Predictions of a model fitted to DFT for known or invented materials (not simulated directly)

Calculations on CeCoC$_{2}$ (space group Amm2, No. 38) with ML-r²SCAN yield a predicted energy band gap of 0.00 eV.

With ML-HSE, we obtain for Lu$_{4}$Sc$_{4}$BAl$_{7}$O$_{24}$ (space group P$\bar{1}$, No. 2) an optical dielectric constant of 3.61.